Estimates for ideal, clean interfaces

ML-predicted r²SCAN+rVV10 gives a Rh(001) coating on TiAl-terminated Ti3AlC(001) (remark: this method has passed no lab check, and failed one on pairs that react) a work of separation of 5.11 J/m2. ML-predicted r²SCAN+rVV10 predicts that Im-3m Ta(111) on R-3m RbHoS2(10-14) (remark: this method failed a lab check: work of separation) has a work of separation of 1.71 J/m2. ML-predicted r²SCAN+rVV10 gives a Mo(110) coating on WSi2(001) (remark: this method has passed no lab check, and failed one on pairs that react) a work of separation of 4.69 J/m2. ML-predicted r²SCAN+rVV10 gives a SiC(110) (F-43m)/cubic GaN(110) junction a work of separation of 5.53 J/m2. ML-predicted r²SCAN+rVV10 predicts that a tetragonal MnPd(110)/tetragonal Ir3Si(110) junction has a work of separation of 4.7 J/m2. ML-predicted r²SCAN+rVV10 predicts that an orthorhombic In4Se3(010)/tetragonal CdSnAs2(100) junction has a work of separation of 0.24 J/m2. ML-predicted r²SCAN+rVV10 gives Fm-3m TiN(100) on Fd-3m LaMg2(100) a work of separation of 1.88 J/m2. ML-predicted r²SCAN+rVV10 gives a cubic RbAu(100)/orthorhombic SrSnO3(010) junction a work of separation of 1.18 J/m2. ML-predicted r²SCAN+rVV10 gives a tetragonal Nb5Si3(101)/cubic Au(111) junction a work of separation of 3.09 J/m2. ML-predicted r²SCAN+rVV10 gives Pm-3m HfIr3(110) on I41md NbP(001) a work of separation of 5.24 J/m2. ML-predicted r²SCAN+rVV10 gives a tetragonal SrO2(001)/cubic K2PtCl6(100) junction a work of separation of 0.23 J/m2. ML-predicted r²SCAN+rVV10 gives a rhombohedral ZnSnF6(01-12)/orthorhombic PtF4(110) junction a work of separation of 0.9 J/m2. ML-predicted r²SCAN+rVV10 gives an In(101) coating on CaMoO4(001) (remark: this method failed a lab check: a work of adhesion's change between two substrates) a work of separation of 0.38 J/m2. ML-predicted r²SCAN+rVV10 predicts that a cubic Nb3Sn(100)/cubic PrCd(110) junction has a work of separation of 2.55 J/m2. ML-predicted r²SCAN+rVV10 gives an orthorhombic HfGe2(010)/hexagonal MoS2(0001) junction (remark: this method failed a lab check: work of separation) a work of separation of 0.89 J/m2. ML-predicted r²SCAN+rVV10 gives a cubic SrMg(111)/hexagonal WC(10-11) junction a work of separation of 2.26 J/m2.